Estimates, from a fitted model

ML-estimated thermal conductivity [W/(m K)]
Si2Bi2O7, 2.25
BaTi3O7, 1.69
TmPtBi (F-43m), 2.52
Ba3Sb2 (P-3m1), 1.04
V2S2.8Se0.2, 2.66
NaGaS2, 3.50
Cs3BO3, 0.79
Gd2.91Pb0.09Fe5O12, 4.15
Mo0.54Ta0.46S2, 12.0
NdSbO4, 4.78
Ca2.88Fe0.09Mn0.03Al2Si2.91Ge0.09O12, 6.4
Dy3ScWO9 (P6_3), 1.55
Cs2SnGeCl6, 0.55
Cu3Ge2Rh6Se14, 1.43
ZrFeSb, 9.2
Ru0.8Ge0.2O2, 9.5
Y5Si0.14Sb2.86, 2.50
Ga3Na10PrSe11, 0.79
GaB3Te6, 2.59
P0.65Sb0.35, 6.3
LaKAg2H2Cl8, 0.355
Cs3Sb2Br6Cl3, 0.313
DyTaSi, 10.3
CaAgF3 (Pm-3m), 1.67